Formula  Symmetry  Method  Hydrostatic bulk modulus [GPa]
V4PO8  No. 146  ML-r2SCAN meta-GGA  176
Gd(HCO2)3  No. 160  ML-r2SCAN+U  82
HgMn2YBa4S10  No. 36  ML-r2SCAN+rVV10  47
Ag6RhCr2  No. 2  ML-r2SCAN meta-GGA  112
GaCu2F8  No. 149  ML-r2SCAN meta-GGA  75
ZrIr3Al2  P4/mmm  ML-r2SCAN meta-GGA  236
MoCaSrTe4  No. 67  ML-r2SCAN meta-GGA  30
NiB2F8  No. 15  ML-r2SCAN+rVV10  16
NiCaAsN  No. 129  ML-r2SCAN meta-GGA  112
Ag2MgO4  I41/a  ML-r2SCAN meta-GGA  119
Sn2RhGa6  No. 139  ML-r2SCAN meta-GGA  72
GaAlCu2Te2Se2  No. 5  ML-r2SCAN+rVV10  63
Ga3NiW2  No. 194  ML-r2SCAN meta-GGA  217
C12H17OAs  No. 4  ML-r2SCAN+rVV10  9
Pt2Pd3Th5Se20  No. 12  ML-r2SCAN+rVV10  57
AuMgO2  No. 227  ML-r2SCAN+U  149